Output of a DFT surrogate for real and hypothetical materials (not simulated directly).

Calculations on ZrNi3 [Pm-3m] with ML-r²SCAN yield a density of states at the Fermi level with spin-orbit coupling of 0.209 per eV per atom.